{"compound": "MgPbCaI6", "space_group": "P312", "method": "ML-r2SCAN+rVV10", "formation energy [eV/atom]": -1.2}
{"compound": "Os2Re3Cu3Sc2HoCa", "space_group": "P3m1", "method": "ML-r2SCAN meta-GGA", "formation energy [eV/atom]": -0.2}